Predictions of a model fitted to DFT for materials that may not exist (not first-principles results):

ML-HSE06 + SOC predicts that the InAs₀.₉₃₇₅Sb₀.₀₆₂₅/In₀.₁₈₇₅Al₀.₆₈₇₅Ga₀.₁₂₅As₀.₁₂₅Sb₀.₈₇₅ heterojunction, (001) orientation, at the in-plane lattice constant of InP (remark: this method failed a lab check) has an electron barrier from the first layer into the second of 1.09 eV.
ML-HSE06 + SOC gives the Hg₀.₀₆₂₅Cd₀.₉₃₇₅S/In₀.₅₆₂₅Al₀.₂₅Ga₀.₁₈₇₅P heterojunction, (110) orientation, at the in-plane lattice constant of GaAs (remark: this method failed a lab check) an electron barrier from the first layer into the second of 0.91 eV.
ML-HSE06 + SOC gives the In₀.₄₃₇₅Ga₀.₅₆₂₅As₀.₅P₀.₅/In₀.₁₈₇₅Al₀.₈₁₂₅As₀.₆₈₇₅Sb₀.₃₁₂₅ heterojunction, (001) orientation, at the in-plane lattice constant of InP (remark: this method failed a lab check) an electron barrier from the first layer into the second of 0.67 eV.
ML-HSE06 + SOC predicts that the GaAs₀.₅Sb₀.₅/AlAs₀.₅₆₂₅Sb₀.₄₃₇₅ heterojunction, (001) orientation, at the in-plane lattice constant of In₀.₃₇₅Al₀.₆₂₅As (remark: this method failed a lab check) has an electron barrier from the first layer into the second of 0.24 eV.
ML-HSE06 + SOC gives the AlSb/In₀.₁₂₅Al₀.₀₆₂₅Ga₀.₈₁₂₅Sb heterojunction, (001) orientation, at the in-plane lattice constant of Zn₀.₇₅Cd₀.₂₅Te (remark: this method failed a lab check) an electron barrier from the first layer into the second of -0.53 eV.
ML-HSE06 + SOC predicts that the GaAs₀.₇₅P₀.₂₅/In₀.₂₅Ga₀.₇₅Sb heterojunction, (001) orientation, at the in-plane lattice constant of InP₀.₄₃₇₅Sb₀.₅₆₂₅ (remark: this method failed a lab check) has an electron barrier from the first layer into the second of 0.61 eV.
ML-HSE06 + SOC gives the Al₀.₈₇₅Ga₀.₁₂₅As₀.₆₂₅Sb₀.₃₇₅/AlAs₀.₅₆₂₅Sb₀.₄₃₇₅ heterojunction, (001) orientation, at the in-plane lattice constant of InP (remark: this method failed a lab check) an electron barrier from the first layer into the second of -0.02 eV.
ML-HSE06 + SOC predicts that the Al₀.₁₈₇₅Ga₀.₈₁₂₅As₀.₆₈₇₅P₀.₃₁₂₅/AlAs heterojunction, (001) orientation, at the in-plane lattice constant of In₀.₉₆₂₅Ga₀.₀₃₇₅P (remark: this method failed a lab check) has an electron barrier from the first layer into the second of 0.07 eV.